Estimates for ideal, clean interfaces

Task: estimate the surrogate r2SCAN+rVV10 result for an AlInP2(100) (P-4m2) [zincblende (110)]/Cu2CdGeSe4(001) (I-42m) stack.
Answer: work of separation 0.57 J/m²

Task: estimate the surrogate r2SCAN+rVV10 result for I4/mcm Zr2Si(001) on Im-3m Na(100).
Answer: work of separation 1.11 J/m²

Q: What does surrogate r2SCAN+rVV10 give for a VB2(10-11) (P6/mmm)/Nb3B2(111) (P4/mbm) stack?
A: The work of separation is 4.23 J/m².

Task: estimate the surrogate r2SCAN+rVV10 result for a NbO(110) (Pm-3m)/SrP(10-10) (P-62m) stack (remark: this method failed a lab check: work of separation).
Answer: work of separation 1.6 J/m²

Task: estimate the surrogate r2SCAN+rVV10 result for Pa-3 PdAs2(110) on P4/mmm TiAlN2(001) [rock salt (100)].
Answer: work of separation 1.76 J/m²

Q: What does surrogate r2SCAN+rVV10 give for a Ta3AlC2(0001) (P6_3/mmc)/NiSi2(111) (Fm-3m) stack?
A: The work of separation is 3.81 J/m².

Q: What does surrogate r2SCAN+rVV10 give for Cmcm CrB(010) on Pnnm FeSe2(010) (remark: this method failed a lab check: work of separation)?
A: The work of separation is 2.39 J/m².

Task: estimate the surrogate r2SCAN+rVV10 result for a FeRh(110) (Pm-3m)/Pt(110) (Fm-3m) stack.
Answer: work of separation 4.57 J/m²

Q: What does surrogate r2SCAN+rVV10 give for Fm-3m LaMg3(110) on Pm-3m LuPd(110)?
A: The work of separation is 1.93 J/m².

Task: estimate the surrogate r2SCAN+rVV10 result for Pt3Sn(111)/Y-ended YB2(11−21) (remark: this method has passed no lab check, and failed one on pairs that react).
Answer: work of separation 3.13 J/m²

Task: estimate the surrogate r2SCAN+rVV10 result for a WSi2(001) (I4/mmm)/CoPt(100) (P4/mmm) stack.
Answer: work of separation 4.57 J/m²

Task: estimate the surrogate r2SCAN+rVV10 result for Cmcm CaAg(001) on Fd-3m CoAl2O4(100) (remark: this method failed a lab check: work of separation).
Answer: work of separation 2.26 J/m²

Q: What does surrogate r2SCAN+rVV10 give for a HfMo2(111) (Fd-3m)/ZrB2(10-11) (P6/mmm) stack?
A: The work of separation is 4.8 J/m².

Q: What does surrogate r2SCAN+rVV10 give for P4mm BaTiO3(110) on Pmc21 ScAlN2(110) [wurtzite (10-10)]?
A: The work of separation is 1.44 J/m².

Q: What does surrogate r2SCAN+rVV10 give for a BaF2(110) (Fm-3m)/B6P(10-11) (R-3m) stack?
A: The work of separation is 1.6 J/m².

Q: What does surrogate r2SCAN+rVV10 give for a V3S(110) (I-42m)/VB(010) (Cmcm) stack?
A: The work of separation is 4.15 J/m².

Task: estimate the surrogate r2SCAN+rVV10 result for a WSi2(101) (I4/mmm)/YVO4(110) (I4_1/amd) stack (remark: this method failed a lab check: work of separation).
Answer: work of separation 0.88 J/m²

Q: What does surrogate r2SCAN+rVV10 give for a NbFeSb(100) (F-43m)/AgGaS2(101) (I-42d) stack?
A: The work of separation is 1.85 J/m².

Q: What does surrogate r2SCAN+rVV10 give for a Ba5Ta4O15(0001) (P-3m1)/OsP2(010) (Pnnm) stack?
A: The work of separation is 0.41 J/m².

Q: What does surrogate r2SCAN+rVV10 give for a Sc3InN(111) (Pm-3m)/V2O5(001) (P2_1/m) stack (remark: this method failed a lab check: work of separation)?
A: The work of separation is 3.92 J/m².

Task: estimate the surrogate r2SCAN+rVV10 result for a Li(100) (Im-3m)/TiO2(110) (P4_2/mnm) stack (remark: this method failed a lab check: work of separation).
Answer: work of separation 2.16 J/m²

Q: What does surrogate r2SCAN+rVV10 give for P42/mnm Bi2MgO6(110) on I4/mcm BaTe2(112)?
A: The work of separation is 1.73 J/m².

Task: estimate the surrogate r2SCAN+rVV10 result for P42/n Hf3Ge(100) on P4/nmm WO3(001) (remark: this method failed a lab check: work of separation).
Answer: work of separation 3.87 J/m²

Q: What does surrogate r2SCAN+rVV10 give for a PaIr3(110) (Pm-3m)/HfO2(10-1) (P2_1/c) stack (remark: this method failed a lab check: work of separation)?
A: The work of separation is 1.9 J/m².